{"compound": "zinc metal", "space_group": "P63/mmc", "system": "(20-21) slab", "method": "ML-r²SCAN+rVV10", "work function [eV]": 4.28}